{"formula": "monoclinic Ca2CoRuO6", "sg": "P21/c", "xc": "ML-r²SCAN+U", "remark": "without LO-TO splitting", "ω_max(Γ) [cm⁻¹]": 729}
{"formula": "In0.875Ga0.125As/CdS0.6875Se0.3125 on InP(001)", "xc": "ML-HSE06 with spin–orbit coupling", "remark": "this method failed a lab check", "ΔEc (CdS0.6875Se0.3125 relative to In0.875Ga0.125As) [eV]": 0.20}
{"formula": "rhombohedral ZnHfO3", "sg": "R3c", "case": "W_{Zn} center", "xc": "an ML model of the study of a defect (r²SCAN, against HSE06's band edges)", "remark": "further charges may be stable", "E_f(defect) at EF = (EV + EC)/2 for the most favorable chemical potentials [eV]": -0.91}
{"formula": "hydrogen in tantalum at 550 K", "xc": "ML-r²SCAN", "free energy change per solute atom on segregation from the bulk to grain boundaries [eV]": -0.62}
{"formula": "triclinic Tl2Ba2GeSe5", "sg": "P-1", "case": "Co_{Tl} center, in the growth that favours it most", "xc": "ML-r²SCAN with HSE06 band edges", "remark": "further charges may be stable", "formation energy (EF = Eg/2) [eV]": 1.13}
{"formula": "orthorhombic Pd3Bi2", "sg": "Ibam", "xc": "ML-r²SCAN", "E_f [eV atom⁻¹]": -0.23}
{"formula": "La2Ni2Ga", "sg": "Immm", "case": "(011) surface", "xc": "ML-r²SCAN", "work function Φ [eV]": 2.40}
{"formula": "STe2O7", "sg": "Pmmm", "xc": "ML-r²SCAN", "clamped-ion dielectric permittivity ε(∞)": 3.87}